Machine-learning estimates, not calculations

crystal & symmetry & system & method & remark & result \\
\hline
SiC & F-43m & vacancy-mediated Re_Si (V_Si partner) in charge state +3, 3C & ML-estimated HSE06 & - & kinetic barrier to long-range diffusion 6.14 eV \\
ZrO2 & - & Fe_i with charge +1, monoclinic & ML-estimated r2SCAN & - & long-range migration barrier 2.77 eV \\
monoclinic HfO2 & - & Br_O-Sc_Hf pair & estimated HSE06 & - & fixed-charge binding energy (q = -2) 0.35 eV \\
cubic ZnS & - & nearest-neighbor pair of Lu on the Zn site and substitutional Hf on the Zn sublattice & ML-HSE06 & shallow levels aren't counted & +1/0 level relative to the VBM 3.08 eV \\
α-Al2O3 & R-3c & nearest-neighbor pair of an extra, interstitial Cu atom and a Be atom occupying an Al site & surrogate HSE06 & shallow levels aren't counted & transition level above valence band (0/-2) 7.64 eV \\
GaP & F-43m & Ag migration by the interstitial mechanism, zinc-blende, charge +2 & ML-estimated HSE06 & - & migration enthalpy 0.72 eV \\
crystalline InGaZnO4, with Ga and Zn ordered in rows & - & Nb_Zn substitutional defect next to one N atom in place of a host O atom & surrogate HSE06 & shallow levels aren't counted & transition level above valence band (+7/+2) 0.37 eV \\
alpha-SnO & P4/nmm & nearest-neighbour pair of Cl occupying one O site and the O monovacancy & ML-HSE06 & - & charge-conserving binding energy for Cl_O(+1) + v_O(+2) → Cl_O–v_O(+3) -0.12 eV \\
diamond cubic Si & Fd-3m & interstitial C beside a vacancy on the Si site & surrogate HSE06 & - & defect-pair binding energy for v_Si(0) + C_i(0) → v_Si–C_i(0) 3.23 eV \\
zinc-blende InP & - & As on In's site next to Fe on In's site & ML-predicted HSE06 & - & binding energy at E_F = the conduction band's bottom 0.07 eV \\
α-quartz SiO2 & - & first-neighbour pair formed by C occupying one Si site and an extra Fe atom between lattice sites & ML-estimated HSE06 & shallow levels aren't counted & position of the +2/+1 level above the VBM 2.12 eV \\
wurtzite GaN & - & nearest-neighbour pair of a single Hf atom replacing Ga and interstitial Cl & ML-estimated HSE06 & shallow levels aren't counted & +2/+1 level relative to the VBM 1.8 eV \\
cubic BN & - & complex of one F atom in an interstitial position and the Be_B substitutional defect at nearest-neighbour separation & ML-estimated HSE06 & - & complex binding energy with E_F at the valence band's top 1.71 eV \\
rhombohedral LaAlO3 & R-3c & F_O-Re_La complex & ML-predicted HSE06 & shallow levels aren't counted & transition level above valence band (+1/0) 4.19 eV \\
In0.5Ga0.5As, with In and Ga in alternate (001) planes (the real alloy is mostly random) & - & Cl_As-V_Ga complex & estimated HSE06 & - & binding energy (positive if they attract) (Cl_As(+2) + v_Ga(-2) → Cl_As–v_Ga(0)) 2.15 eV \\
bulk 2H-WS2 & - & first-neighbour pair formed by Te at a site normally held by S and substitutional Mg on the W site & estimated HSE06 & - & binding energy (attraction positive) for Mg_W(-2) + Te_S(0) → Mg_W–Te_S(-2) 0.22 eV \\